Machine-learning estimates, not calculations

Formula, Theory, Remark, Work of separation [J/m²]
MgSiN2(010) [Pna21] with a LiPd(10-11) [P-6m2] overlayer, ML-estimated r²SCAN+rVV10, this method failed a lab check: work of separation, 1.66